Machine-learning estimates, not calculations

## 4H-silicon carbide in P63mc, Au–vacancy pair moving on the C sublattice, q = -1
ML-predicted r²SCAN results
migration barrier: 4.39 eV

## monoclinic hafnium oxide, vacancy on the Hf sublattice neighboring a vanadium interstitial defect
ML-predicted HSE06 results
remark: shallow levels aren't counted
transition level below conduction band (+3/+2): 5.19 eV